Surrogate-model predictions

1. alpha-quartz SiO2 (space group P3221), complex of a Na_Si substitution and a Cu atom at an interstitial site: ML-predicted HSE06 (remark: shallow levels aren't counted) E_C − ε(-1/-2) 3.66 eV
2. 3C-SiC, Ga_C-Mn_i complex: ML-estimated HSE06 (remark: shallow levels aren't counted) +1/0 thermodynamic level below the CBM 0.59 eV